1L WSSe (Se side down) supported on antimony(0001); ML-r2SCAN+rVV10 with HSE06 band edges (remark: this method failed a lab check); Schottky barrier to the conduction band 0.78 eV
monolayer HfSe2 on Sn(101); ML-r2SCAN+rVV10 with HSE06 band edges (remark: this method failed a lab check); Schottky barrier to the conduction band 0.23 eV
1L molybdenum ditelluride supported on iron(100); ML-r2SCAN+rVV10 with HSE06 band edges (remark: this method failed a lab check); Schottky barrier to the conduction band 0.48 eV
monolayer PdS2 on Sb(01-12); ML-r2SCAN+rVV10 with HSE06 band edges (remark: this method failed a lab check); Schottky barrier to the conduction band 0.48 eV
1L tungsten diselenide supported on vanadium diselenide; ML-r2SCAN+rVV10 with HSE06 band edges (remark: this method failed a lab check); Schottky barrier to the conduction band 1.56 eV
monolayer GaSe on PtTe2; ML-r2SCAN+rVV10 with HSE06 band edges (remark: this method failed a lab check); Schottky barrier to the conduction band 0.98 eV
1L bismuth oxybromide supported on aluminum(111); ML-r2SCAN+rVV10 with HSE06 band edges (remark: this method failed a lab check); Schottky barrier to the conduction band -0.36 eV
monolayer BiOCl on Pb(110); ML-r2SCAN+rVV10 with HSE06 band edges (remark: this method failed a lab check); Schottky barrier to the conduction band -0.34 eV
1L tin disulfide supported on 1T-TaSe₂; ML-r2SCAN+rVV10 with HSE06 band edges (remark: this method failed a lab check); Schottky barrier to the conduction band 0.28 eV
1L platinum disulfide supported on aluminum(100); ML-r2SCAN+rVV10 with HSE06 band edges (remark: this method failed a lab check); Schottky barrier to the conduction band 1.09 eV
1L platinum disulfide supported on cobalt disilicide (111); ML-r2SCAN+rVV10 with HSE06 band edges (remark: this method failed a lab check); Schottky barrier to the conduction band 1.02 eV
monolayer Bi2Te3 on TiSe2; ML-r2SCAN+rVV10 with HSE06 band edges (remark: this method failed a lab check); Schottky barrier to the conduction band 0.26 eV
monolayer ZrNCl on CoSi2(111); ML-r2SCAN+rVV10 with HSE06 band edges (remark: this method failed a lab check); Schottky barrier to the conduction band 0.43 eV
monolayer MoSi2N4 on Ti2CCl2; ML-r2SCAN+rVV10 with HSE06 band edges (remark: this method failed a lab check); Schottky barrier to the conduction band 1.36 eV
monolayer ZrNCl on Co(0001); ML-r2SCAN+rVV10 with HSE06 band edges (remark: this method failed a lab check); Schottky barrier to the conduction band 0.24 eV
1L antimony telluride supported on ruthenium(101̄1); ML-r2SCAN+rVV10 with HSE06 band edges (remark: this method failed a lab check); Schottky barrier to the conduction band -0.17 eV
1L WSSe (Se side down) supported on hafnium(0001); ML-r2SCAN+rVV10 with HSE06 band edges (remark: this method failed a lab check); Schottky barrier to the conduction band 0.75 eV
monolayer WSSe (Se side down) on Cu(100); ML-r2SCAN+rVV10 with HSE06 band edges (remark: this method failed a lab check); Schottky barrier to the conduction band 0.86 eV
monolayer antimonene on Fe(110); ML-r2SCAN+rVV10 with HSE06 band edges (remark: this method failed a lab check); Schottky barrier to the conduction band 0.81 eV
monolayer GaSe on Rh(100); ML-r2SCAN+rVV10 with HSE06 band edges (remark: this method failed a lab check); Schottky barrier to the conduction band 1.09 eV
monolayer SnS2 on TaSe2; ML-r2SCAN+rVV10 with HSE06 band edges (remark: this method failed a lab check); Schottky barrier to the conduction band 0.65 eV
1L germanium monosulfide supported on iron(100); ML-r2SCAN+rVV10 with HSE06 band edges (remark: this method failed a lab check); Schottky barrier to the conduction band 0.97 eV
monolayer WS2 on NiSi2(111); ML-r2SCAN+rVV10 with HSE06 band edges (remark: this method failed a lab check); Schottky barrier to the conduction band 0.75 eV
1L bismuth oxybromide supported on tin(101); ML-r2SCAN+rVV10 with HSE06 band edges (remark: this method failed a lab check); Schottky barrier to the conduction band -0.35 eV
monolayer WSi2N4 on NiSi2(111); ML-r2SCAN+rVV10 with HSE06 band edges (remark: this method failed a lab check); Schottky barrier to the conduction band 1.47 eV
1L tungsten disulfide supported on nickel ditelluride; ML-r2SCAN+rVV10 with HSE06 band edges (remark: this method failed a lab check); Schottky barrier to the conduction band 0.84 eV
1L MoSSe (S side down) supported on nickel(111); ML-r2SCAN+rVV10 with HSE06 band edges (remark: this method failed a lab check); Schottky barrier to the conduction band 0.66 eV
1L titanium trisulfide supported on indium(001); ML-r2SCAN+rVV10 with HSE06 band edges (remark: this method failed a lab check); Schottky barrier to the conduction band 0.19 eV
1L gallium telluride supported on titanium nitride (100); ML-r2SCAN+rVV10 with HSE06 band edges (remark: this method failed a lab check); Schottky barrier to the conduction band 0.18 eV
1L lead iodide supported on rhodium ditelluride; ML-r2SCAN+rVV10 with HSE06 band edges (remark: this method failed a lab check); Schottky barrier to the conduction band 0.78 eV
1L WSSe (S side down) supported on silver(100); ML-r2SCAN+rVV10 with HSE06 band edges (remark: this method failed a lab check); Schottky barrier to the conduction band 0.39 eV
1L gallium(II) sulfide supported on hafnium nitride (100); ML-r2SCAN+rVV10 with HSE06 band edges (remark: this method failed a lab check); Schottky barrier to the conduction band 0.57 eV